Rough figures, taken from calculations and perturbed at random.

Based on approximate r2SCAN+rVV10, the ideal work of separation (unrelaxed) for 1L InSe on a HfTe₂ electrode is estimated at 0.5 J/m^2.
If you need the activation energy of diffusion for vacancy-mediated Ge diffusion on the W sublattice in W (#229, bcc), approximate r²SCAN gives about 5.40 eV.
Evaluating the barrier height ΦBp for 1L WSSe (S side down) on a CoSi₂(111) electrode (remark: this method failed a lab check: a barrier's change between two contacts, against spectra) with approximate r2SCAN+rVV10 with HSE06 band edges gives 0.5 eV.
Within approximate HSE, the binding energy of the complex for EF at midgap (positive if bound) for Nb on Hf's site next to interstitial N in monoclinic HfO2 (P21/c) (remark: Nb_Hf–N_i can rearrange into a lower defect; N_i can rearrange into a lower defect) comes to about 0.45 eV.
The table lists the approximate HSE (0/−) thermodynamic transition level below the conduction band edge for Ge_{Si}-Zn_{Si} in c-Si as 1.2 eV.
Approximate r2SCAN (VASP, relaxed) predicts the electron barrier height shift for P substituting for Si in plane 3 (site 1, 4 Si neighbors) at the a-Co₀.₅₀Si₀.₅₀/Si interface, sample 3 to be -0.59 eV.
The table lists the approximate HSE binding energy of the complex for neutral defects (positive if bound) for C_{Ga}-Ge_{Ga} in wurtzite GaN (#186) as about 0.7 eV.
This section concerns Bi in place of As at the interface of Al0.5Ga0.5As on GaAs(001) (0.78×10¹⁴ per cm²), whose segregation energy from bulk GaAs in approximate r²SCAN is about 0.02 eV.
Within approximate r²SCAN, the E_seg,min for Al with vanadium in solid solution (850 K) comes to -0.39 eV.
When Li on Al's site next to O on N's site in wurtzite AlN (P63mc) is treated with approximate HSE, the (+/0) thermodynamic transition level below the conduction band edge is about 4.8 eV.
The binding energy of the complex for neutral defects (positive if bound) for Zn_{Ga}-Hᵢ in CuAu-type In₀.₅Ga₀.₅As (an ordered alloy), according to approximate HSE, is 1.2 eV.
The approximate PBE0 functional places the binding energy of the complex for (Ca_{Zr}-Cl_{O})• formed from Ca_{Zr}× + Cl_{O}• (positive if bound) for Ca_{Zr}-Cl_{O} in monoclinic ZrO₂ (remark: the host may rearrange around Ca_Zr–Cl_O(+1); the host may rearrange around Ca_Zr(0)) at 0.52 eV.
Our approximate PBE0 estimate of the (6+/4+) thermodynamic transition level above the valence band edge for S_{O}-V_{O} in baddeleyite-type HfO₂ (remark: S_O–v_O(+6) is lower with its parts further apart; S_O–v_O(+6) has rearranged away from the named sites; S_O–v_O(+6) may not be converged; the host may rearrange around S_O–v_O(+6); a level of S_O–v_O may be missing) is 1.22 eV.
Question: For S hopping between interstitial positions in HfO₂ (#29, polar orthorhombic, charge state -2), what is the migration energy along [0 0 1] in approximate r²SCAN? Answer: 0.9 eV.
Checked the approximate HSE binding energy of the complex for (Zn_{Ga}-Liᵢ)• formed from Zn_{Ga}× + Liᵢ• (positive if bound) for Zn_{Ga}-Liᵢ in β-Ga₂O₃ (#12) and got 0.11 eV.
For Sc on Hf's site next to Ta on Hf's site in HfZrO4 (Pc, an ordered alloy), approximate HSE gives the binding energy of the complex for neutral defects (positive if bound) as 3.9 eV.
Approximate r2SCAN+rVV10 with HSE06 band edges predicts the barrier height for holes going from Si₂CN₄ to CaMg₂Bi₂ for a Si₂CN₄(100) (Aea2)/CaMg₂Bi₂(0001) (P3̄m1) junction to be -3.1 eV.
The entry for a HfZrO₄(001) (P1̄) [baddeleyite (001)]/BaF₂(111) (Fm3̄m) junction records the approximate r2SCAN+rVV10 with HSE06 band edges barrier height for holes going from HfZrO₄ to BaF₂ as about 2.46 eV.
